tetragonal F20 Hg4 Li1 Np1 Pb2 [I-42m] / ML-r2SCAN shifted to the HSE06 gap / birefringence at 589 nm: 0.09
trigonal Ag3 Fe2 Pt1 [P-3m1] / ML-r²SCAN / estimated band gap with spin-orbit coupling: 0.0 eV